Task: estimate the ML-r2SCAN+rVV10 result for monoclinic NaSrCeTeSe4 (#14).
Answer: F_vib including zero-point energy at 298 K -50 meV per atom

Q: What does ML-r2SCAN give for orthorhombic Cd2SnS3F2 (#62)?
A: The F_vib including zero-point energy at 298 K is -18 meV per atom.

Task: estimate the ML-r2SCAN+rVV10 result for triclinic ordered Ba2CaSbAs0.5P0.5 (#2).
Answer: F_vib including zero-point energy at 298 K -60 meV per atom

Q: What does ML-r2SCAN give for monoclinic Sr5Ta12Zn10O45 (strontium tantalum zinc oxide) (#12)?
A: The F_vib including zero-point energy at 298 K is 32 meV per atom.